Machine-learning estimates, not calculations

At the ML-predicted hybrid DFT (HSE06) level, the As–Ni complex (As<sub>N</sub>–Ni<sub>Ga</sub>) in wurtzite gallium nitride (space group P6<sub>3</sub>mc) (remark: shallow levels aren't counted) shows an acceptor ionization energy (0/−) of 1.53 eV.

At the estimated hybrid DFT (HSE06) level, the Si–W complex (Si<sub>Cd</sub>–W<sub>Cd</sub>) in zinc-blende cadmium telluride (space group F-43m) (remark: shallow levels aren't counted) shows a charge-state transition level (4+/3+) referenced to the VBM of 0.11 eV.

At the ML-predicted hybrid DFT (HSE06) level, Mo on Al's site next to Si on Al's site in zinc-blende AlAs (space group F-43m) (remark: shallow levels aren't counted) shows a charge-state transition level (3+/2+) under the CBM of 2.08 eV.

According to ML-DFT (r2SCAN), migration of the Hf interstitial in tin dioxide (space group P4<sub>2</sub>/mnm) (rutile, charge state +2) has a migration barrier of 1.89 eV.

At the ML-estimated hybrid DFT (HSE06) level, the Sr–Ti complex (Sr<sub>Hf</sub>–Ti<sub>Zr</sub>) in ordered Hf<sub>0.5</sub>Zr<sub>0.5</sub>O<sub>2</sub> (space group Pc) (an ordered alloy) shows a binding energy (Sr<sub>Hf</sub> (q = +1) + Ti<sub>Zr</sub> (q = 0) → (Sr<sub>Hf</sub>–Ti<sub>Zr</sub>) (q = +1), energy released on pairing) of 0.59 eV.

According to ML-estimated hybrid DFT (HSE06), the Ge–Zn complex (Ge<sub>Zn</sub>–Zn<sub>i</sub>) in wurtzite zinc oxide (space group P6<sub>3</sub>mc) (remark: shallow levels aren't counted) has a charge-state transition level (4+/2+) referenced to the VBM of 1.16 eV.

According to surrogate hybrid DFT (HSE06), Se on O's site next to interstitial Ce in ceria (CeO2) (space group Fm-3m) has a binding energy (Se<sub>O</sub> (q = +4) + Ce<sub>i</sub> (q = +3) → (Se<sub>O</sub>–Ce<sub>i</sub>) (q = +7), energy released on pairing) of -1.29 eV.

At the ML-predicted hybrid DFT (HSE06) level, a missing Cu atom adjacent to an interstitial vanadium atom in cuprite copper(I) oxide shows a binding energy (E<sub>F</sub> at midgap, energy released on pairing) of 2.87 eV.

At the surrogate hybrid DFT (HSE06) level, Ga on Si's site next to interstitial N in diamond cubic Si (space group Fd-3m) shows a binding energy (E<sub>F</sub> at the VBM, energy released on pairing) of 0.93 eV.

According to ML-estimated hybrid DFT (HSE06), the P–W complex (P<sub>N</sub>–W<sub>B</sub>) in h-boron nitride has a binding energy (E<sub>F</sub> at midgap, energy released on pairing) of 1.68 eV.

At the surrogate hybrid DFT (HSE06) level, Fe migration by the interstitial mechanism in Si2N2O (space group Cmc21) (orthorhombic, charge +3) shows a migration barrier of 0.7 eV.

At the ML-predicted hybrid DFT (HSE06) level, the As–Re complex (As<sub>N</sub>–Re<sub>Al</sub>) in wurtzite aluminum nitride shows a binding energy (E<sub>F</sub> at the CBM, energy released on pairing) of 0.88 eV.

According to ML-predicted DFT (r2SCAN), migration of the Sn interstitial in magnesium oxide (space group Fm-3m) (rock-salt, charge state 0) has a migration barrier of 0.62 eV.

According to surrogate hybrid DFT (HSE06), Si on Ga's site next to interstitial Mn in InGaZnO4 (space group P2/m) (an ordered alloy) (remark: shallow levels aren't counted) has a charge-state transition level (2+/+) under the CBM of 0.62 eV.

According to estimated hybrid DFT (HSE06), migration of the vanadium interstitial in beryllium oxide (space group P6<sub>3</sub>mc) (wurtzite, charge state +2) has a migration barrier of 1.98 eV.

At the ML-estimated hybrid DFT (HSE06) level, the Li–O complex (Li<sub>i</sub>–O<sub>i</sub>) in 4H-silicon carbide (space group P6<sub>3</sub>mc) shows a binding energy (Li<sub>i</sub> (q = +1) + O<sub>i</sub> (q = -2) → (Li<sub>i</sub>–O<sub>i</sub>) (q = -1), energy released on pairing) of 1.77 eV.

According to surrogate hybrid DFT (HSE06), C incorporated on the O sublattice adjacent to an interstitial vanadium atom in m-hafnia has a binding energy (C<sub>O</sub> (q = -2) + vanadium<sub>i</sub> (q = -1) → (C<sub>O</sub>–vanadium<sub>i</sub>) (q = -3), energy released on pairing) of 0.27 eV.

According to ML-estimated hybrid DFT (HSE06), the N–N complex (N<sub>O</sub>–N<sub>i</sub>) in monoclinic zirconium dioxide (space group P2<sub>1</sub>/c) (remark: shallow levels aren't counted) has a charge-state transition level (6+/4+) referenced to the VBM of 0.81 eV.

According to estimated hybrid DFT (HSE06), the vacancy–Cr complex (V<sub>Ge</sub>–Cr<sub>i</sub>) in zinc-blende Si<sub>0.5</sub>Ge<sub>0.5</sub> (an ordered alloy) has a binding energy (E<sub>F</sub> at the CBM, energy released on pairing) of 2.65 eV.

At the ML-hybrid DFT (HSE06) level, the In–O complex (In<sub>Si</sub>–O<sub>i</sub>) in β-silicon nitride shows a binding energy (E<sub>F</sub> at the CBM, energy released on pairing) of -0.78 eV.

At the surrogate hybrid DFT (HSE06) level, the Fe–Si complex (Fe<sub>Ga</sub>–Si<sub>Ga</sub>) in β-gallium(III) oxide (space group C2/m) shows a binding energy (Fe<sub>Ga</sub> (q = +1) + Si<sub>Ga</sub> (q = +1) → (Fe<sub>Ga</sub>–Si<sub>Ga</sub>) (q = +2), energy released on pairing) of -0.23 eV.

According to ML-predicted hybrid DFT (HSE06), the In–Se complex (In<sub>Ti</sub>–Se<sub>O</sub>) in anatase (titanium dioxide) has a binding energy (neutral defects, energy released on pairing) of 1.04 eV.

At the estimated hybrid DFT (HSE06) level, the Ti–vacancy pair moving on the Zn sublattice in zinc sulphide (space group F-43m) (zinc-blende, charge state 0) shows a migration barrier of 1.57 eV.

At the estimated hybrid DFT (HSE06) level, the Ca–N complex (Ca<sub>Al</sub>–N<sub>i</sub>) in alpha-aluminum oxide (remark: shallow levels aren't counted) shows a charge-state transition level (−/2−) referenced to the VBM of 4.28 eV.

At the ML-hybrid DFT (HSE06) level, interstitial Cu next to interstitial Li in α-quartz SiO2 (space group P3221) (remark: shallow levels aren't counted) shows a charge-state transition level (0/2−) referenced to the VBM of 7.76 eV.

At the estimated DFT (r2SCAN) level, migration of the Si interstitial in germanium (space group Fd-3m) (diamond-cubic, charge state 0) shows a migration barrier of 0.67 eV.

At the ML-estimated hybrid DFT (HSE06) level, the S–S complex (S<sub>O</sub>–S<sub>O</sub>) in c-indium(III) oxide shows a binding energy (S<sub>O</sub> (q = 0) + S<sub>O</sub> (q = +2) → (S<sub>O</sub>–S<sub>O</sub>) (q = +2), energy released on pairing) of 1.04 eV.

At the ML-estimated hybrid DFT (HSE06) level, S on O's site next to a vacancy of Zr in ZrSiO4 (space group I41/amd) shows a binding energy (neutral defects, energy released on pairing) of 5.54 eV.

According to surrogate hybrid DFT (HSE06), the O–Ti complex (O<sub>As</sub>–Ti<sub>In</sub>) in CuAu-I ordered In<sub>0.5</sub>Ga<sub>0.5</sub>As (an ordered alloy) has a binding energy (neutral defects, energy released on pairing) of 0.13 eV.

According to ML-predicted DFT (r2SCAN), migration of the Sn interstitial in tungsten diselenide (space group P6<sub>3</sub>/mmc) (bulk 2H, charge state 0) has a migration barrier of 1.14 eV.

At the estimated hybrid DFT (HSE06) level, the F–Ti complex (F<sub>O</sub>–Ti<sub>Ge</sub>) in rutile germania shows a binding energy (neutral defects, energy released on pairing) of 0.12 eV.

At the ML-hybrid DFT (HSE06) level, the Ca–Na complex (Ca<sub>Y</sub>–Na<sub>Y</sub>) in cubic yttria (space group Ia-3) (remark: shallow levels aren't counted) shows an acceptor ionization energy (0/−) of 0.88 eV.